* AgTeSe2 (P4/mmm, no. 123): ML-r2SCAN+rVV10 ε″ (interband, 0.75 eV) 58
* AtLi2PBr6 (R-3, no. 148): ML-r2SCAN+rVV10 shifted to the HSE06 gap direct absorption coefficient at 589 nm 0.2 per μm
* Sr3SiP4 (Pnma, no. 62): ML-r2SCAN+rVV10 transverse speed of sound 3.04 km s⁻¹
* YBeI3Cl2 (P4/mmm, no. 123): ML-r²SCAN magnetic moment per atom 0.000 μB/atom
* zinc iron oxide Zn4Fe19O32 (Cm, no. 8): ML-r2SCAN+U ferromagnetic stabilization energy relative to the lowest competing magnetic order -137 meV per magnetic atom
* K2PuCl4F2 (C2/m, no. 12): ML-r2SCAN+U crystal density 3.45 g cm⁻³
* Sc2Cr3Ge4 (P21/c): ML-r²SCAN Debye temperature from the mean phonon frequency 357 K
* indium titanate (In2TiO5) (Pnma, no. 62), Cl substitutional on O (Cl_O), growth conditions giving the lowest defect formation energy: ML-r2SCAN with HSE06 band edges (remark: further charges may be stable) formation energy E_f of the defect with charge 0 for a Fermi level at the top of the valence band 2.19 eV